Properties predicted by machine learning

- B$_{4}$Ca$_{2}$Cu$_{2}$Pt$_{3}$ (Fmmm, orthorhombic): ML-DFT (r2SCAN) longitudinal elastic wave velocity (v$_{l}$) 5.1 km s⁻¹
- BeSe$_{2}$Zn (Pmc2$_{1}$, orthorhombic): ML-DFT (r2SCAN) longitudinal elastic wave velocity (v$_{l}$) 5.1 km s⁻¹
- Au$_{2}$Ba$_{2}$Ga$_{3}$Mg (Cm, monoclinic): ML-DFT (r2SCAN) longitudinal elastic wave velocity (v$_{l}$) 3.2 km s⁻¹
- Co$_{5}$P$_{10}$Pd$_{3}$Pt$_{2}$Zr$_{20}$ (Pm, monoclinic): ML-DFT (r2SCAN) longitudinal elastic wave velocity (v$_{l}$) 5.8 km s⁻¹
- NbRh$_{2}$Sn (P4/mmm, tetragonal): ML-DFT (r2SCAN) longitudinal elastic wave velocity (v$_{l}$) 5.5 km s⁻¹
- Ag$_{4}$GaSr (Cmmm, orthorhombic): ML-DFT (r2SCAN) longitudinal elastic wave velocity (v$_{l}$) 3.7 km s⁻¹
- MgYBO4 (P1): ML-DFT (r2SCAN) longitudinal elastic wave velocity (v$_{l}$) 7.8 km s⁻¹
- Ag$_{4}$CuGa$_{4}$In$_{4}$Zn$_{5}$ (P$\bar{6}$m2, hexagonal): ML-DFT (r2SCAN) longitudinal elastic wave velocity (v$_{l}$) 3.5 km s⁻¹